Note that the room-temperature ML-estimated elastic stiffness constant C12 of Fe0.8333Ru0.0347Si2 is 167 GPa.